| formula | symmetry | theory | result |
|---|---|---|---|
| Ru₂P/ZnSe(110) Schottky junction | - | ML-DFT (r2SCAN) | γ_int 1.15 J m-2 |
| cubic Li-Cd compound Li₃Cd | Fm3̄m, no. 225 | ML-DFT (r2SCAN) | resistivity ρ at 300 K 13.4 μΩ·cm |